Surrogate-model predictions

w-AlN, Zr_Al-Fe_Al complex; estimated HSE06; binding energy of the complex (energy released on pairing) for (Fe_Al–Zr_Al)^-1 from Fe_Al^-1 + Zr_Al^0: 0.64 eV
zinc-blende GaAs, P_Ga-Ga_As complex; surrogate HSE06; binding energy of the complex (energy released on pairing) for (Ga_As–P_Ga)^+1 from Ga_As^-1 + P_Ga^+2: 1.56 eV